crystal; method; shortest distance across [Å]
Pmmn Cu3Ge(001)/Fm-3m Al(111), coincidence cell 2; ML-r²SCAN+rVV10; 2.42
Im-3m V(110) on Fd-3m La2Hf2O7(110); ML-r²SCAN+rVV10; 1.94
I4/mmm CaO2(001)/P63/mmc AgAlO2(10-10); ML-r²SCAN+rVV10; 2.24
R-3m CuAlO2(01-12)/Pnma SrZrO3(001); ML-r²SCAN+rVV10; 1.83